# Neural-network predictions (not simulated directly)

## FeMgLiO3 [Imm2]
ML-r2SCAN+U results
volume: 9.1 Å³/atom

## Ga24Si5O48Ti [P2/m]
ML-r2SCANh results
volume: 11 Å³/atom